README: all listed values are machine-learned estimates of what the stated method would give and should not be cited as calculations or measurements. Some random noise has been added.

With ML-HSE06, the pairwise binding energy for an interstitial Pt atom and Bi occupying one Al site in adjacent positions in the α-Al2O3 lattice (remark: all defects neutral) is about 2.0 eV.
In the case of α-Al2O3 containing the Cu_Al substitutional defect and Te occupying one O site as nearest neighbours, the binding energy (drop in energy from two distant neutral defects to one neutral pair) from ML-HSE06 is about 2.8 eV.
The entry for the nearest-neighbour configuration of one Te atom in place of a host Sb atom and Mg at a site normally held by Ga in zinc-blende GaSb records the ML-HSE06 pair dissociation energy (energy needed to split the neutral pair into isolated neutral defects) as 1.6 eV.
If ML-HSE06 is used for the nearest-neighbour configuration of a single C interstitial and a single Cu atom replacing Zn in ZnSe (F-43m), the resulting pairing energy (isolated neutral defects minus neutral pair, positive if bound) is 1.78 eV.
